Estimated by a model fitted to DFT

Formula & Theory & Remark & Interface separation energy [J/m2] \\
\hline
3C-Ag(111)/columbite-type MgNb$_{2}$O$_{6}$(010) stack & estimated r2SCAN+rVV10 & this method failed a lab check: work of separation & 0.75 \\
P63/mmc Be(10-10) on C2/c Nb2O5(100) & estimated r2SCAN+rVV10 & this method failed a lab check: work of separation & 1.41 \\